Rough figures, taken from calculations and perturbed at random.

In the case of SiO2(001) (P4_12_12) with an InBO3(10-14) overlayer, the conduction offset (film less substrate) from approximate r2SCAN+rVV10 with HSE06 band edges is -2.3 eV.
[approximate PBE0] The transition level above valence band (+1/0) for Al on B's site next to C on N's site in h-BN (P63/mmc) is about 1.3 eV.
With approximate hybrid DFT (HSE06), the segregation energy (from the interior of Si) for In in place of Ge or Si at the interface of Si0.5Ge0.5 on Si(001) (1.69×10¹⁴ per cm²) (remark: the alloy is an ordered stand-in) is about -0.31 eV.
The table lists the approximate DFT (r2SCAN) top of the highest hop in which the guest moves for Ag-vacancy-assisted migration of Ag-site Pd in Ag (Fm-3m, cubic, fcc) as 1.0 eV.
We consider the interface of Sn0.09375Si0.90625 with Ge on Si0.25Ge0.75(001), for which the approximate HSE06 + spin-orbit coupling electron barrier from the first layer into the second is 0.66 eV.
Turning to the interface of YSc0.5Al0.5O3 with KSb0.5Nb0.5O3 on Ba0.5Pb0.5GeO3(001), the approximate dielectric-dependent hybrid + spin-orbit coupling hole barrier from the first layer into the second amounts to -0.1 eV.
As for Mo2C on InAlAs2(001) (remark: this method failed a lab check: a barrier's change between two contacts on one III–V crystal; this method failed a lab check: a barrier's change between two nitrides or other such compounds on Si or Ge), the electron barrier with approximate r2SCAN with HSE06 band edges comes out at 0.70 eV.
Entry for an interstitial Cl atom at the GaAs-on-Ge(001) interface (1.55×10¹⁴ per cm²) (remark: another sort of site lies lower): approximate DFT (r2SCAN) energy relative to the main interface site (as an interstitial, in the interior of Ge) = 0.19 eV.
In the approximate hybrid DFT (HSE06) description of the P-Au pair (P_Si–Au_Si) in diamond cubic Si (Fd-3m, cubic), the binding energy (positive if they attract) (between neutral defects) is about 1.6 eV.
If you need the work of separation for LaOF(100)/Zn2SnO4(001) [spinel (100)], approximate r2SCAN+rVV10 gives about 1.32 J/m².
Method: approximate DFT (r2SCAN); property: upper bound on the migration barrier (in all three dimensions); structure: La_i migration in ordered In0.5Ga0.5As (P-4m2, tetragonal, ordered zinc-blende, charge state +3); value: 1.5 eV.
Evaluating the valence band offset (In0.25Ga0.75As less GaAs) for the interface of In0.25Ga0.75As on GaAs(001) with approximate hybrid DFT (HSE06) gives about 0.1 eV.
The approximate hybrid DFT (HSE06) number for the energy relative to the main interface site (in place of Si, in the interior of Si0.5Ge0.5) of substitutional In on Ge or Si sites at the Si0.5Ge0.5/Si(110) interface (1.19×10¹⁴ per cm²) (remark: the alloy is an ordered stand-in) is about -0.1 eV.
For the interface of Ga0.625Al0.375As with In0.125Ga0.875As0.75P0.25 on AlAs(110), the hole barrier from the first layer into the second expected from approximate HSE06 + spin-orbit coupling is -0.3 eV.
The short answer is that the approximate hybrid DFT (HSE06) binding energy (positive if they attract) (between neutral defects) for the O-Si pair (O_i–Si_N) in β-N4Si3 (remark: Si_N–O_i can rearrange into a lower defect) is 4.17 eV.
